Neural-network predictions for materials that may not exist (not simulated directly).

Mn4GeP2 (#139), (101)-oriented surface; ML-r2SCAN; γ_surf 0.97 J/m^2
Te3N2 (#6), (201)-oriented surface; ML-r²SCAN+rVV10; γ_surf 0.20 J/m^2
UO2(SeO4) (#14), (111)-oriented surface; ML-r²SCAN+rVV10; γ_surf 0.41 J/m^2
trüstedtite (Ni3Se4), (111)-oriented surface; ML-r2SCAN; γ_surf 0.62 J/m^2